| compound | space group | functional | B$_0$ [GPa] |
|---|---|---|---|
| CeAuSb2 | P4/nmm | ML-r²SCAN+rVV10 | 74 |
| EuAuIn$_2$P$_2$ (europium gold indium phosphide) | P$\bar{3}$m1 | ML-r²SCAN+rVV10 | 60 |